Estimates for ideal, clean interfaces

compound & functional & remark & interfacial work of separation [J/m2] \\
\hline
P3$_{1}$21 BeF$_{2}$ (01$\bar{1}$1)/F$\bar{4}$3m InSb (110) & estimated r2SCAN+rVV10 & - & 0.57 \\
P6$_{3}$/mmc GaSe (0001)/P$\bar{3}$m1 MgCl$_{2}$ (0001) & estimated r2SCAN+rVV10 & - & 0.23 \\
P4$_{2}$/mnm IrO$_{2}$ (100)/R$\bar{3}$m Sb$_{2}$Te$_{3}$ (0001) & estimated r2SCAN+rVV10 & this method failed a lab check: work of separation & 0.73 \\
P$\bar{4}$m2 CdZnTe$_{2}$ (112) [zincblende (110)]/Fm$\bar{3}$m Ar (111) & estimated r2SCAN+rVV10 & - & 0.13 \\